The ML-estimated elastic constant C12 of Nb$_{1.22}$Ag$_{11.78}$ is on the order of 90 GPa.